Estimates, from a fitted model

For each compound: ML-estimated enthalpy of formation from the elements [eV/atom]; ML-estimated Debye θ [kelvins]; ML-estimated volume per atom [Å³]; ML-estimated total thermal conductivity [W/(m K)]
Tb$_{3}$Fe$_{5}$Te$_{12}$: -0.69, 193, 25.6, 1.56
SbGaSe (R-3m): -0.48, 207, 27.2, 3.15
TaAsF10: -2.72, 191, 15.18, 1.21
FeSm3H11: -0.55, 440, 9.35, 2.65
Mn6N5.2Pt0.2: -0.41, 536, 9.87, 16.3
Ga2Mn: -0.19, 378, 15.93, 11.8
In$_{4}$Ba: -0.40, 188, 29.4, 21.3
Re$_{3}$Zn$_{9}$Sb$_{6}$P$_{4}$: -0.20, 288, 20.5, 2.57
MgS$_{0.98}$O$_{0.02}$: -1.76, 543, 17.48, 8.5
AlBV: -0.52, 794, 10.97, 33.5
N$_{2}$F$_{8}$SO$_{4}$: -0.98, 198, 13.33, 1.06
In$_{0.57}$Zr$_{0.5}$F$_{3.43}$: -3.39, 300, 15.92, 3.36
RhNi$_{4}$: -0.02, 426, 11.55, 74
Y$_{2}$Ca$_{3}$S$_{4}$O$_{14}$: -2.61, 400, 13.65, 2.41
LaLiCl$_{4}$: -2.58, 249, 24.4, 1.46
La3Si5 (P63/mmc): -0.75, 359, 22.4, 12.5
RhGe$_{2}$: -0.41, 340, 15.90, 15.2
AlLaSeCl$_{4}$: -2.19, 204, 27.0, 0.82
La(NaO)3: -2.36, 424, 15.29, 2.82
MnC5NO5: -0.75, 298, 15.72, 3.82
BeBi: 0.14, 217, 22.0, 28.4
MnCu3: 0.00, 337, 12.66, 56
Rb$_{3}$HNiF$_{6}$: -2.56, 256, 16.28, 1.16
Ru$_{5}$La$_{4}$Ca$_{6}$O$_{22}$: -2.62, 420, 12.95, 2.54